Output of a DFT surrogate for possibly hypothetical materials:

Task: estimate the ML-HSE06 result for Pd9Mg2Ca [R-3, rhombohedral].
Answer: predicted electronic band gap 0.0 eV

Task: estimate the ML-r²SCAN+rVV10 result for MgLi2I4 [I-42m, tetragonal].
Answer: low-frequency dielectric constant 5.1

Q: What does ML-r²SCAN+rVV10 with HSE06 band edges give for cubic MnSe(100) with a CsCl-type HoRh(100) overlayer (remark: this method failed a lab check; 4f levels left out)?
A: The Φ_Bn is 1.1 eV.

Q: What does ML-r²SCAN+rVV10 give for cubic TiC(100) deposited on cubic PbSe(100) (remark: this method failed a lab check)?
A: The separation work is 0.7 J/m2.

Task: estimate the ML-HSE06 result for LaGdO3 (lanthanum gadolinium oxide) [Pnma, orthorhombic].
Answer: high-frequency dielectric constant ε_∞ 4.1

Task: estimate the ML-r2SCAN result for Au38Y18Rb [P4/mmm, tetragonal].
Answer: bulk modulus B 89 GPa

Task: estimate the ML-HSE06 with spin–orbit coupling result for InAlAs (18.75% In)/AlGaAs (68.75% Al), strained to InP (110) (remark: this method failed a lab check).
Answer: valence-band offset (first layer minus the second layer) -0.1 eV

Q: What does ML-HSE06 with spin–orbit coupling give for Al0.125Ga0.875As0.875Sb0.125/Hg0.4375Zn0.25Mg0.3125S0.6875Te0.3125, strained to CdS0.4375Se0.5625 (110) (remark: this method failed a lab check)?
A: The conduction-band offset (second layer minus the first layer) is 0.0 eV.

Task: estimate the ML-r²SCAN+rVV10 result for a TiN(110) contact to 1L WSe2.
Answer: energy per unit area to separate the interface into unrelaxed slabs 1.0 J/m2

Task: estimate the ML-HSE06 with spin–orbit coupling result for InGaAs (68.75% In)/In0.5Ga0.5As0.5P0.5, strained to InP (001) (remark: this method failed a lab check).
Answer: conduction-band offset (second layer minus the first layer) 0.4 eV

Task: estimate the ML-r²SCAN+rVV10, quasi-harmonic to first order result for Ga6Lu4Sb5P5 [Ima2, orthorhombic].
Answer: α_V/3 at room temperature (r2SCAN) 8 10⁻⁶/K

Q: What does ML-r2SCAN give for the (11-20) surface of TmBO3 [P63cm]?
A: The surface energy is 0.9 J/m2.

Q: What does ML-HSE06 give for glassy S-As-Ge-Se (22 at.% As, 22 at.% Ge and 20 at.% Se, balance S) (remark: a learned potential made the glass)?
A: The predicted energy gap excluding band tails is 2.4 eV.

Q: What does ML-r²SCAN+rVV10 give for inverse perovskite Ti3InN(111) deposited on cubic MnSe(100) (remark: this method failed a lab check)?
A: The separation work is 2.1 J/m2.

Q: What does ML-r2SCAN give for the (In_Mo + Mo_In) defect complex in MoIn6O12 [R-3, rhombohedral] (charge: 0)?
A: The formation energy of a pair of neighbouring anti-site defects is 1.1 eV.

Task: estimate the ML-r2SCAN result for AcNaTe2 [R-3m, rhombohedral].
Answer: bulk modulus B 26 GPa

Task: estimate the ML-r²SCAN+rVV10 result for CdSiAsP [I212121, orthorhombic].
Answer: Tr(κ_L)/3 of the isotopically pure material at room temperature (BTE, r2SCAN functional) 9 W/mK

Task: estimate the ML-r2SCAN result for CdAl2S4 (cadmium thioaluminate) [Pnma, orthorhombic].
Answer: high-frequency dielectric constant ε_∞ 5.3

Q: What does ML-r²SCAN+rVV10 with HSE06 band edges give for a niobium dopant on a titanium site (NbTi) in SnTiF6 [P2/c, monoclinic] (remark: further charges may be stable)?
A: The (0/−) CTL above the VBM is 3.8 eV.

Q: What does ML-r²SCAN+rVV10 with HSE06 band edges give for trigonal Te(10-10) with a tetragonal Zr3Te(110) overlayer (remark: this method failed a lab check)?
A: The Φ_Bn is 0.4 eV.

Task: estimate the ML-HSE06 result for Ba2SiTe2S2 [I4/mmm, tetragonal].
Answer: high-frequency dielectric constant ε_∞ 6.2

Q: What does ML-r²SCAN+rVV10 give for Re(0001) on TiSi(001) (FeB structure) (remark: this method failed a lab check)?
A: The ideal work of separation (W_sep) is 4.1 J/m2.

Q: What does ML-r²SCAN+rVV10 give for Y5SrSe8 [P3m1, trigonal]?
A: The modulus of rigidity (G) is 22 GPa.

Q: What does ML-HSE06 give for a (21-30) slab of GaSb (gallium antimonide) [P63mc, hexagonal] (from the bulk band edges)?
A: The VBM depth below vacuum is 4.7 eV.